Surrogate-model predictions

monoclinic hafnium oxide, lithium–copper complex (Li_i–Cu_i)
functional: ML-predicted hybrid DFT (HSE06)
association energy (positive if bound) for EF = Ev + Eg/2: 0.01 eV

beta-Ga2O3 in C2/m, Al on Ga's site next to Y on Ga's site
functional: ML-estimated hybrid DFT (HSE06)
association energy (positive if bound) for neutral defects: 0.04 eV

zinc-blende AlAs in F-43m, Fe on Al's site next to Si on As's site
functional: ML-hybrid DFT (HSE06)
remark: shallow levels aren't counted
E(1-/2-) - E_VBM: 1.68 eV

diamond-cubic germanium in #227, lithium–oxygen complex (Li_i–O_Ge)
functional: estimated hybrid DFT (HSE06)
association energy (positive if bound) for EF = Ev + Eg/2: 0.83 eV

baddeleyite (zirconia), sodium–chlorine complex (Na_i–Cl_O)
functional: ML-estimated hybrid DFT (HSE06)
association energy (positive if bound) for Cl_O••• + Na_i• ⇌ (Cl_O–Na_i)••••: -0.27 eV

diamond cubic silicon in #227, interstitial vanadium atom complexed with an interstitial copper atom
functional: ML-estimated hybrid DFT (HSE06)
association energy (positive if bound) for Cu_i× + vanadium_i× ⇌ (Cu_i–vanadium_i)×: 0.93 eV

C in Fd-3m, As on C's site next to interstitial Ni
functional: ML-predicted hybrid DFT (HSE06)
association energy (positive if bound) for EF = Ev + Eg/2: 0.2 eV

cubic indium oxide, iron–carbon complex (Fe_In–C_O)
functional: ML-estimated hybrid DFT (HSE06)
association energy (positive if bound) for C_O••••• + Fe_In× ⇌ (C_O–Fe_In)•••••: 2.22 eV

cubic BAs in F-43m, Li on B's site next to interstitial Na
functional: ML-predicted hybrid DFT (HSE06)
association energy (positive if bound) for p-type limit, EF = Ev: 0.7 eV

cubic gallium arsenide, nitrogen–carbon complex (N_i–C_As)
functional: ML-estimated hybrid DFT (HSE06)
association energy (positive if bound) for EF = Ev + Eg/2: 0.84 eV

HfSiO4 in I41/amd, Be on Hf's site next to Zn on Hf's site
functional: ML-estimated hybrid DFT (HSE06)
association energy (positive if bound) for Be_Hf• + Zn_Hf× ⇌ (Be_Hf–Zn_Hf)•: 1.07 eV

WS2 in P63/mmc, Si migration by the interstitial mechanism, bulk 2H, charge 0
functional: ML-predicted hybrid DFT (HSE06)
migration barrier: 0.88 eV